Estimates for ideal, clean interfaces

crystal  theory  remark  interfacial work of separation [J/m2]
I4/mmm Pa(101) on R-3m GeSb2Te4(0001)  ML-estimated r²SCAN+rVV10  this method failed a lab check: work of separation  2.2
Te2O5(100)/InSb(111)A  ML-estimated r²SCAN+rVV10  -  1.6
Cmcm Nb2B3(010) on P4/mbm RbAlF4(001)  ML-estimated r²SCAN+rVV10  this method failed a lab check: work of separation  0.2
ScSe(100)/NbTe2(20-1)  ML-estimated r²SCAN+rVV10  -  0.8
P-6m2 WC(10-11) on P4/nmm SnO(001)  ML-estimated r²SCAN+rVV10  this method failed a lab check: work of separation  1.6
LaMg3(111)/V6C5(0001)  ML-estimated r²SCAN+rVV10  -  3.3
P63/mmc Re(10-11) on F-43m AlAs(110)  ML-estimated r²SCAN+rVV10  this method failed a lab check: work of separation  3
Sr3V2O8(01-12)/ZnPtF6(01-12)  ML-estimated r²SCAN+rVV10  -  0.9
Mo5Si3(101)/NdCd(111)  ML-estimated r²SCAN+rVV10  -  3.1
Pt2Si(101)/Co2FeAl(110)  ML-estimated r²SCAN+rVV10  -  3.2
Bi2Ru2O7(100)/Ag(110)  ML-estimated r²SCAN+rVV10  -  1.4
Nb4AlC3(0001)/Si(100)  ML-estimated r²SCAN+rVV10  this method failed a lab check: work of separation  3.8
Pm-3m MgAu(110) on R-3m Bi(01-12)  ML-estimated r²SCAN+rVV10  -  1.1
Cu(100)/Bi(0001)  ML-estimated r²SCAN+rVV10  -  1.2
SmSI(0001)/CsN3(110)  ML-estimated r²SCAN+rVV10  -  0.1
P63/mmc Ho(0001) on Pnma Pt2Ge3(100)  ML-estimated r²SCAN+rVV10  -  4.1
HfSiS(001)/BaGeF6(11-20)  ML-estimated r²SCAN+rVV10  this method failed a lab check: work of separation  0.4
NbAs(001)/Ni3Se2(11-20)  ML-estimated r²SCAN+rVV10  -  4.2
YPd3(111)/Ba5Ta4O15(0001)  ML-estimated r²SCAN+rVV10  this method failed a lab check: work of separation  1.5
Ti(0001)/MnPd(001)  ML-estimated r²SCAN+rVV10  -  4.4
MgB2(10-10)/TbZn(100)  ML-estimated r²SCAN+rVV10  -  3.6
Sc2Se3(001)/CaCN2(11-20)  ML-estimated r²SCAN+rVV10  -  0.7
Fm-3m Pt(110) on Fm-3m Co(100)  ML-estimated r²SCAN+rVV10  -  4.4
CuPd(110) on N-ended TaN(0001) (tungsten carbide structure)  ML-estimated r²SCAN+rVV10  this method has passed no lab check, and failed one on pairs that react  2.6
Pbcn Mo2C(101) on P-3m1 MgAl2C2(0001)  ML-estimated r²SCAN+rVV10  this method failed a lab check: work of separation  2.7
Nb4N5(001)/TaP(001)  ML-estimated r²SCAN+rVV10  -  3.5
V2O5(001)/OsAs2(010)  ML-estimated r²SCAN+rVV10  -  0.8
Bi4Te3(10-14)/MgCO3(10-14)  ML-estimated r²SCAN+rVV10  -  0.3
Cmcm Ta3N5(110) on P63mc ZnO(11-20)  ML-estimated r²SCAN+rVV10  -  1.6
Cmcm YSi(001) on Cmcm LaRh(010)  ML-estimated r²SCAN+rVV10  -  1.8
ZrTe(11-20)/BaZnOS(110)  ML-estimated r²SCAN+rVV10  this method failed a lab check: work of separation  2.1
Im-3m Na(110) on P21/c Ca3WO6(10-1)  ML-estimated r²SCAN+rVV10  this method failed a lab check: work of separation  1